Q: What does ML-r2SCAN+U give for AuHgAgF6 in No. 163?
A: The vibrational Helmholtz energy A_vib at 1000 K is -402 meV per atom.

Q: What does ML-r2SCAN+rVV10 give for RbCsLi2S2 in P-1?
A: The vibrational Helmholtz energy A_vib at 1000 K is -399 meV per atom.

Q: What does ML-DFT-r2SCAN give for Nb2CaSr7O12 in No. 155?
A: The vibrational Helmholtz energy A_vib at 1000 K is -283 meV per atom.

Q: What does ML-r2SCAN+rVV10 give for Ca3GeO in No. 62?
A: The vibrational Helmholtz energy A_vib at 1000 K is -350 meV per atom.

Q: What does ML-DFT-r2SCAN give for Pb6Mn2HfS10 in No. 19?
A: The vibrational Helmholtz energy A_vib at 1000 K is -457 meV per atom.

Task: estimate the ML-DFT-r2SCAN result for YBa2Cl6 in No. 52.
Answer: vibrational Helmholtz energy A_vib at 1000 K -460 meV per atom

Q: What does ML-DFT-r2SCAN give for AuAs in No. 194?
A: The vibrational Helmholtz energy A_vib at 1000 K is -533 meV per atom.

Q: What does ML-r2SCAN+U+rVV10 give for manganese tetrafluoride (MnF4) in No. 14?
A: The vibrational Helmholtz energy A_vib at 1000 K is -232 meV per atom.

Q: What does ML-DFT-r2SCAN give for RbNaRe2O8 in C2/m?
A: The vibrational Helmholtz energy A_vib at 1000 K is -297 meV per atom.

Task: estimate the ML-DFT-r2SCAN result for BiNdO2S in No. 99.
Answer: vibrational Helmholtz energy A_vib at 1000 K -334 meV per atom

Q: What does ML-DFT-r2SCAN give for HfAlAgS4 in No. 1?
A: The vibrational Helmholtz energy A_vib at 1000 K is -362 meV per atom.

Q: What does ML-r2SCAN+rVV10 give for In2LiNaSe2S2 in No. 2?
A: The vibrational Helmholtz energy A_vib at 1000 K is -406 meV per atom.

Task: estimate the ML-DFT-r2SCAN result for AlNaSi3O8 in No. 11.
Answer: vibrational Helmholtz energy A_vib at 1000 K -139 meV per atom

Task: estimate the ML-DFT-r2SCAN result for zirconium dialuminide (ZrAl2) in No. 65.
Answer: vibrational Helmholtz energy A_vib at 1000 K -297 meV per atom

Q: What does ML-DFT-r2SCAN give for BaSnZr in No. 129?
A: The vibrational Helmholtz energy A_vib at 1000 K is -513 meV per atom.

Task: estimate the ML-DFT-r2SCAN result for Ga4CaSrO8 in No. 160.
Answer: vibrational Helmholtz energy A_vib at 1000 K -228 meV per atom

Task: estimate the ML-r2SCAN+rVV10 result for CrTeCl in No. 12.
Answer: vibrational Helmholtz energy A_vib at 1000 K -392 meV per atom

Q: What does ML-DFT-r2SCAN give for CaAgLuS3 in I-4m2?
A: The vibrational Helmholtz energy A_vib at 1000 K is -417 meV per atom.

Task: estimate the ML-DFT-r2SCAN result for NH4Al3S5 in No. 15.
Answer: vibrational Helmholtz energy A_vib at 1000 K -128 meV per atom

Q: What does ML-DFT-r2SCAN give for Zr6Mn23 in Fm-3m?
A: The vibrational Helmholtz energy A_vib at 1000 K is -355 meV per atom.

Q: What does ML-DFT-r2SCAN give for gallium(III) sulfide (Ga2S3) in No. 9?
A: The vibrational Helmholtz energy A_vib at 1000 K is -331 meV per atom.

Q: What does ML-DFT-r2SCAN give for Ti3LiRb2Sb3O15 in No. 62?
A: The vibrational Helmholtz energy A_vib at 1000 K is -219 meV per atom.

Task: estimate the ML-DFT-r2SCAN result for Sn2Mg3CuS8 in No. 44.
Answer: vibrational Helmholtz energy A_vib at 1000 K -335 meV per atom

Q: What does ML-DFT-r2SCAN give for Cu9In2Y in No. 194?
A: The vibrational Helmholtz energy A_vib at 1000 K is -426 meV per atom.